Values estimated by a neural network (not first-principles results):

WCo2Pt [I4/mmm]; ML-r2SCAN; unscreened Drude plasma energy 3.71 eV
intermetallic HfNiZn5 [No. 123]; ML-r2SCAN; mean imaginary part of the interband dielectric function from 800 to 2500 nm 31.2
U4BN2 [No. 63]; ML-r2SCAN (remark: probably metallic, and in good metals electrons carry most of the heat); lower limit of lattice thermal conductivity 0.827 W/mK
Mg3Ni3Sn [R-3m]; ML-r2SCAN; total DOS at the Fermi energy 0.539 per eV per atom
NiGd2Si3O10 [No. 11]; ML-r²SCAN shifted to the HSE06 gap; direct absorption edge (α = 1 μm⁻¹) 5.88 eV
scandium iron phosphide ScFe3P2 [No. 216]; ML-r2SCAN; ρ_0λ product 32.1 ×10⁻¹⁶ Ω m²
intermetallic CaRhAu4Sn2 [No. 12]; ML-r2SCAN; negative of the ratio of the real to the imaginary part of the permittivity at 633 nm 0.29
LiPuBr4 [P2/m]; ML-r²SCAN+rVV10 shifted to the HSE06 gap; direct contribution to the absorption coefficient at 589 nm 0.0 per μm